Rough figures, taken from calculations and perturbed at random

| formula | symmetry | system | method | result |
|---|---|---|---|---|
| Hf0.5Zr0.5O2 in hafnia's polar orthorhombic form, with Hf and Zr in alternate (001) planes | - | F on O's site next to a vacancy of O | approximate HSE06 | pair binding energy at total charge +1 0.61 eV |
| rhombohedral LaAlO3 | R-3c | F on O's site next to a vacancy of La | approximate HSE06 | +2/+1 level below the conduction band minimum 5.15 eV |
| bixbyite In2O3 | Ia-3 | Hf on In's site next to Hf on In's site | approximate HSE06 | energy lowering upon pairing, Hf_In(+1) + Hf_In(+1) → Hf_In–Hf_In(+2) -0.7 eV |
| monoclinic Ga2O3 | - | complex of a single Al atom replacing Ga and a single Ti atom replacing Ga at nearest-neighbour separation | approximate HSE06 | association energy for Al_Ga(0) + Ti_Ga(+1) → Al_Ga–Ti_Ga(+1) 0.33 eV |